formula; functional; interface energy E_int [J/m^2]
PdSn₃ on a Si(100) substrate; ML-r²SCAN; 0.69